Machine-learning estimates for known or invented materials (not simulated directly):

Within ML-DFT-r2SCAN, amorphous Zn86Al14 oxide (remark: a learned potential made the glass) is found to have a static relative permittivity of 11.4.
Within ML-DFT-r2SCAN, AlAuFe<sub>3</sub>MoV<sub>2</sub> in #139 is found to have a predicted energy gap of 0.00 eV.